Learned estimates of DFT results for materials that may not exist (not first-principles results).

Calculations on tetragonal Si3Ge(110) [diamond structure (100)]/cubic Ca3BiN(110) with ML-r2SCAN+rVV10 with HSE06 band edges yield a valence band offset (Si3Ge relative to Ca3BiN) of -0.29 eV. With ML-r2SCAN+rVV10 with HSE06 band edges, we obtain for cubic CsF(100)/cubic GaAs(110) a valence band offset (CsF relative to GaAs) of -1.94 eV. Calculations on PbFCl-type LaSF(001)/tetragonal SrO2(001) with ML-r2SCAN+rVV10 with HSE06 band edges yield a valence band offset (LaSF relative to SrO2) of -0.42 eV. Calculations on cubic SrO(100)/monoclinic AlGa3N4(010) [wurtzite (11-20)] with ML-r2SCAN+rVV10 with HSE06 band edges yield a valence band offset (SrO relative to AlGa3N4) of -1.27 eV. With ML-r2SCAN+rVV10 with HSE06 band edges, we obtain for TiO2(101) (I41/amd)/tetragonal AgYTe2(100) a valence band offset (TiO2 relative to AgYTe2) of -3.15 eV. Calculations on I-42d CuPN2(101) on P4mm BaTiO3(100) with ML-r2SCAN+rVV10 with HSE06 band edges yield a valence band offset (CuPN2 relative to BaTiO3) of 1.35 eV. Calculations on tetragonal HfO2(101)/trirutile MgSb2O6(001), lattice match 2 with ML-r2SCAN+rVV10 with HSE06 band edges yield a valence band offset (HfO2 relative to MgSb2O6) of -0.25 eV. With ML-r2SCAN+rVV10 with HSE06 band edges, we obtain for orthorhombic SiS2(110)/cubic BAs(110) a valence band offset (SiS2 relative to BAs) of -1.77 eV. Calculations on rhombohedral GeTe(11-20)/orthorhombic LaCrO3(100) with ML-r2SCAN+rVV10 with HSE06 band edges yield a valence band offset (GeTe relative to LaCrO3) of 2.60 eV. Calculations on Fm-3m PbS(110) on Pnma SrZnO2(001) with ML-r2SCAN+rVV10 with HSE06 band edges yield a valence band offset (PbS relative to SrZnO2) of 2.08 eV. With ML-r2SCAN+rVV10 with HSE06 band edges, we obtain for rhombohedral CaSnF6(01-12)/rhombohedral RbHoSe2(10-11) (remark: 4f levels left out) a valence band offset (CaSnF6 relative to RbHoSe2) of -5.94 eV. With ML-r2SCAN+rVV10 with HSE06 band edges, we obtain for P-31m Li2ZrF6(10-10) on Fd-3m Si(111), fit 4 a valence band offset (Li2ZrF6 relative to Si) of -6.30 eV. With ML-r2SCAN+rVV10 with HSE06 band edges, we obtain for rock-salt LiF(100)/monoclinic Pb2O3(100) a valence band offset (LiF relative to Pb2O3) of -3.30 eV. With ML-r2SCAN+rVV10 with HSE06 band edges, we obtain for perovskite GdScO3(110)/trigonal SrZn2P2(0001) (remark: 4f levels left out) a valence band offset (GdScO3 relative to SrZn2P2) of -2.77 eV. With ML-r2SCAN+rVV10 with HSE06 band edges, we obtain for cubic GaP(110)/monoclinic Y2SiO5(20-1) a valence band offset (GaP relative to Y2SiO5) of 3.00 eV. With ML-r2SCAN+rVV10 with HSE06 band edges, we obtain for antifluorite K2Te(110)/orthorhombic Bi2S3(100) a valence band offset (K2Te relative to Bi2S3) of 0.59 eV. With ML-r2SCAN+rVV10 with HSE06 band edges, we obtain for tetragonal GeO2(100)/monoclinic InGa3N4(010) [wurtzite (11-20)] a valence band offset (GeO2 relative to InGa3N4) of -1.83 eV. With ML-r2SCAN+rVV10 with HSE06 band edges, we obtain for tetragonal HfO2(100)/cubic Li2AgSb(100) a valence band offset (HfO2 relative to Li2AgSb) of -5.10 eV. Calculations on cubic ZrO2(110)/cubic CaTe(100) with ML-r2SCAN+rVV10 with HSE06 band edges yield a valence band offset (ZrO2 relative to CaTe) of -3.23 eV. With ML-r2SCAN+rVV10 with HSE06 band edges, we obtain for Pnma TlAgTe(001) on I-42d CuGaTe2(103) a valence band offset (TlAgTe relative to CuGaTe2) of -0.13 eV. With ML-r2SCAN+rVV10 with HSE06 band edges, we obtain for I-43d Sc4C3(100) on R-3m Sb2Te3(0001) a valence band offset (Sc4C3 relative to Sb2Te3) of 0.50 eV. With ML-r2SCAN+rVV10 with HSE06 band edges, we obtain for orthorhombic ThSe2(001)/tetragonal SnO2(110) a valence band offset (ThSe2 relative to SnO2) of 2.99 eV. With ML-r2SCAN+rVV10 with HSE06 band edges, we obtain for tetragonal SnO(001)/monoclinic VS4(11-1) a valence band offset (SnO relative to VS4) of 0.93 eV. With ML-r2SCAN+rVV10 with HSE06 band edges, we obtain for pyrite-type RuTe2(110)/tetragonal Bi2O2Se(101) a valence band offset (RuTe2 relative to Bi2O2Se) of 0.07 eV. With ML-r2SCAN+rVV10 with HSE06 band edges, we obtain for I4mm BaSrTi2O6(110) [perovskite (100)] on Fd-3m Si(110), fit 4 a valence band offset (BaSrTi2O6 relative to Si) of -2.50 eV. With ML-r2SCAN+rVV10 with HSE06 band edges, we obtain for hexagonal BN(0001)/cubic ZnSe(100) a valence band offset (BN relative to ZnSe) of -1.66 eV. With ML-r2SCAN+rVV10 with HSE06 band edges, we obtain for cubic BaZrO3(100)/rhombohedral CdCN2(01-12) a valence band offset (BaZrO3 relative to CdCN2) of -0.86 eV. Calculations on zircon-type HfSiO4(110)/cubic CsF(110), lattice match 3 with ML-r2SCAN+rVV10 with HSE06 band edges yield a valence band offset (HfSiO4 relative to CsF) of 0.58 eV. Calculations on rhombohedral CdCN2(11-20)/trigonal SrMg2Sb2(0001) with ML-r2SCAN+rVV10 with HSE06 band edges yield a valence band offset (CdCN2 relative to SrMg2Sb2) of -1.77 eV. With ML-r2SCAN+rVV10 with HSE06 band edges, we obtain for monoclinic Bi2Se3O10(100)/monoclinic SrNb2O6(010) a valence band offset (Bi2Se3O10 relative to SrNb2O6) of -0.15 eV. Calculations on cubic CaSe(100)/hexagonal Si3N4(10-10) with ML-r2SCAN+rVV10 with HSE06 band edges yield a valence band offset (CaSe relative to Si3N4) of 0.92 eV. Calculations on orthorhombic LaGaO3(100)/tetragonal XeF2(110) with ML-r2SCAN+rVV10 with HSE06 band edges yield a valence band offset (LaGaO3 relative to XeF2) of 0.91 eV.